Estimates, from a fitted model

For each compound: ML-estimated formation enthalpy [eV/atom]; ML-estimated mean atomic volume [Å^3]
USnO₄ = -2.88, 13.24
PuTi₂O₆ = -3.38, 11.98
PaS = -1.70, 20.7
Zn2Po3I10 = -0.39, 40.3
LiUO₃ = -3.18, 12.62
Cs₆Ca₆U₂C₃O₂₁ = -2.76, 17.29
BaPuS₃ (#62) = -2.15, 26.3
PuSrO₃ = -3.45, 15.48
U₀.₃Sn₂.₇O₆ (#12) = -2.17, 12.19
PuTa₆Br₁₇ = -1.14, 27.6
USn = -0.32, 26.6
K₄Ac₃Te₂Cl₂₁ = -1.95, 30.1
Ba₈U₃Ca₃Mn₄O₂₄ = -3.16, 15.29
USn₂ = -0.33, 25.9
Np₂Se₃ = -1.73, 25.1
ThIrO₄ = -2.50, 12.68
Np₂N (#141) = -0.66, 17.33
Pa0.8As0.2Br5 = -1.26, 35.0
PaI₄ = -1.15, 40.0
Lu₂Pa₃Ag₃Cl₂O₁₁ = -2.91, 15.01
Th₆Mg₉As₁₄ = -1.08, 24.1
PuS₂ = -1.86, 20.7
CdPuO₃ = -2.61, 13.89
EuBiU₂O₉ = -3.02, 14.35
Pu₅Ni₃ = -0.25, 20.5
UNiO4 = -2.61, 12.05
CoMn₂O₆U = -2.38, 11.90
Li₄U₂Cl₂O = -1.62, 17.47
PoBiCl₅ = -0.82, 29.6
PuP₅ = -0.59, 19.67